# Estimates from a network trained on simulations for known or invented materials

AgCuZnGeSe4 [I-4], (110) surface by ML-RPBE => adsorption energy of H by RPBE 0.53 eV
Sc2MoC2Se [P-3m1], (0001) surface by an ML model of the study of adsorption in HSE06 (starting from r²SCAN's structures) => adsorption energy of H by HSE06 -0.98 eV